Properties predicted by machine learning for possibly hypothetical materials.

ML-r2SCAN with HSE06 band edges run on Ni3Si contact on ZnO(10-10) (remark: this method failed a lab check) finished: barrier height Φ_Bn = -0.02 eV